Estimates, from a fitted model

compound | ML-estimated band gap E_g [electron volts]
AsAlSe2 = 1.54
CoSSe3 = 1.10
KAgSi2O5 (space group No. 14) = 4.29
H5C6BrTm2 = 2.51
Co(GeP)3 = 0.87
Mn12Ge17(B4O29)2 = 3.86
K0.3Li0.7BiS2 = 0.85
EuBr2 = 3.53
PrTlAg2S6 = 1.60
OsSb0.4As1.6 = 0.67
Sr1.5Eu0.5GeSe4 = 2.00
Cu3Si2Sb6Te22 = 0.34
Li2SnBr3Cl3 = 3.12
Na2MgSi2O6 = 6.73
RbGaF4 = 8.35
CsBa2B3O7 = 5.44
BaSc2Te4 (space group No. 62) = 1.02
LiGa2Ag0.97Tl0.03Se4 = 2.23
S2TlY = 2.08
Y3GaSe6 = 2.03
AlSBr7 = 2.57
Nd0.7Tm0.3ZnPO = 1.86
Gd0.4Yb0.6VO4 = 3.57
Ti0.89Fe0.11O2 (space group P42/mnm) = 2.71